Machine-learning estimates, not calculations

{"compound": "zinc-blende SiC", "system": "Cr_C–Sc_Si center", "method": "ML-HSE06", "remark": "shallow levels aren't counted", "(+1/0) CTL above the VBM [eV]": 1.68}
{"compound": "wurtzite GaN", "space_group": "P63mc", "system": "Y on Ga's site next to interstitial Ga", "method": "ML-HSE06", "remark": "shallow levels aren't counted", "(+3/+1) CTL above the VBM [eV]": 2.32}
{"compound": "ZrHfO4", "space_group": "Pc", "system": "Ca_Zr–Sr_Hf center, atomically ordered alloy", "method": "ML-estimated HSE06", "remark": "shallow levels aren't counted", "(+1/0) CTL above the VBM [eV]": 0.68}
{"compound": "cuprite Cu2O", "system": "La_Cu–Zn_Cu center", "method": "ML-HSE06", "remark": "shallow levels aren't counted", "(+1/0) CTL above the VBM [eV]": 1.72}
{"compound": "alpha-quartz GeO2", "system": "Y_Ge–Zr_Ge center", "method": "surrogate HSE06", "remark": "shallow levels aren't counted", "(+1/0) CTL above the VBM [eV]": 1.37}
{"compound": "Si", "system": "As_Si–Li_i center", "method": "ML-estimated HSE06", "remark": "shallow levels aren't counted", "(+2/0) CTL above the VBM [eV]": 0.89}
{"compound": "Ge", "system": "Sn_Ge–N_i center", "method": "estimated HSE06", "remark": "shallow levels aren't counted", "(0/-1) CTL above the VBM [eV]": 0.67}
{"compound": "cubic Y2O3", "system": "Ge_Y–W_Y center", "method": "ML-estimated HSE06", "remark": "shallow levels aren't counted", "(-2/-3) CTL above the VBM [eV]": 5.36}
{"compound": "β-Si3N4", "system": "C_Si–C_Si center", "method": "surrogate HSE06", "remark": "shallow levels aren't counted", "(-1/-2) CTL above the VBM [eV]": 3.8}
{"compound": "diamond (C)", "system": "As_C–N_i center", "method": "ML-predicted HSE06", "remark": "shallow levels aren't counted", "(+1/0) CTL above the VBM [eV]": 1.79}
{"compound": "beta-Ga2O3", "system": "C_O–La_Ga center", "method": "estimated HSE06", "remark": "shallow levels aren't counted", "(+3/+2) CTL above the VBM [eV]": 2.19}
{"compound": "monoclinic HfO2", "system": "C_Hf–Na_i center", "method": "surrogate HSE06", "remark": "shallow levels aren't counted", "(+3/+2) CTL above the VBM [eV]": 0.15}
{"compound": "AlN", "system": "V_Al–V_Al center", "method": "estimated HSE06", "remark": "shallow levels aren't counted", "(0/-1) CTL above the VBM [eV]": 2.09}
{"compound": "InP", "system": "W_In–Y_In center", "method": "ML-HSE06", "remark": "shallow levels aren't counted", "(+2/+1) CTL above the VBM [eV]": 0.65}
{"compound": "alpha-quartz SiO2", "space_group": "P3221", "system": "Na on Si's site next to Nb on Si's site", "method": "ML-predicted HSE06", "remark": "shallow levels aren't counted", "(+2/+1) CTL above the VBM [eV]": 0.59}
{"compound": "GaAs", "system": "Al_Ga–Cu_i center", "method": "estimated HSE06", "remark": "shallow levels aren't counted", "(+1/-1) CTL above the VBM [eV]": 1.33}
{"compound": "c-BAs", "system": "Ti_B–Na_i center", "method": "ML-predicted HSE06", "remark": "shallow levels aren't counted", "(+2/+1) CTL above the VBM [eV]": 0.56}
{"compound": "monoclinic ZrO2", "system": "Se_O–C_i center", "method": "ML-predicted HSE06", "remark": "shallow levels aren't counted", "(+4/+1) CTL above the VBM [eV]": 2.84}
{"compound": "θ-Al2O3", "space_group": "C2/m", "system": "Sn_Al–W_Al center", "method": "surrogate HSE06", "remark": "shallow levels aren't counted", "(+1/0) CTL above the VBM [eV]": 4.75}
{"compound": "Si2N2O", "space_group": "Cmc21", "system": "Sc_Si–N_i center", "method": "ML-HSE06", "remark": "shallow levels aren't counted", "(-1/-2) CTL above the VBM [eV]": 3.8}
{"compound": "zinc-blende BN", "system": "Ga_B–Re_B center", "method": "ML-estimated HSE06", "remark": "shallow levels aren't counted", "(+2/+1) CTL above the VBM [eV]": 2.52}
{"compound": "zinc-blende AlAs", "space_group": "F-43m", "system": "vacancy of Al next to a vacancy of Al", "method": "estimated HSE06", "remark": "shallow levels aren't counted", "(-1/-2) CTL above the VBM [eV]": 1.05}